ML-DD-RSH-CAM gives Ge on As's site in As2S3 in P21/c (remark: further charges may be stable) an E(0/1-) - E_VBM of 1.4 eV.
ML-HSE06 gives a C_P center in BaCa2Cu3Ga3P6 in Pmc21 (remark: further charges may be stable) an E(0/1-) - E_VBM of 0.0 eV.